Compound & Theory & Electron Schottky barrier [eV] \\
\hline
indium tantalate (010) covered by iron(110) & ML-r2SCAN+rVV10 with HSE06 band edges & 1.44 \\
La(001) on ZrO2(−111) (baddeleyite structure) & ML-r2SCAN+rVV10 with HSE06 band edges & 0.79 \\
gallium nitride (10$\bar{1}$0) covered by iridium(001) & ML-r2SCAN+rVV10 with HSE06 band edges & 1.65 \\
Pd(111) on CaTiO3(100) (orthorhombic perovskite structure) & ML-r2SCAN+rVV10 with HSE06 band edges & 0.63 \\